Estimates for ideal, clean interfaces

Compound  Theory  Remark  Work of separation [J/m²]
Pm-3m ZrRu(110) on Pnma Nb2C(100)  ML-estimated r²SCAN+rVV10  -  3.39
C2/c Pd5B2 (201) on a P63/mmc C (0001) substrate  ML-estimated r²SCAN+rVV10  -  0.65
P63/mmc PtSb (10-10) on a Pmc21 ScAlN2 (110) [wurtzite (10-10)] substrate  ML-estimated r²SCAN+rVV10  this method failed a lab check: work of separation  1.19
Pbcn Mo2C (010) on a Pm-3m ScPt (111) substrate  ML-estimated r²SCAN+rVV10  -  3.56
I4/mcm Ta2B(001) on P63/m PrBr3(10-11)  ML-estimated r²SCAN+rVV10  this method failed a lab check: work of separation  1.13
Pm-3m LaCd(110) on Cmcm AgCuS(010)  ML-estimated r²SCAN+rVV10  this method failed a lab check: work of separation  1.97
P-6m2 TaN (10-11) on a P6322 Ni3N (0001) substrate  ML-estimated r²SCAN+rVV10  -  5.15
Fd-3m LaMg2 (111) on a P-6m2 NbN (10-10) substrate  ML-estimated r²SCAN+rVV10  -  2.53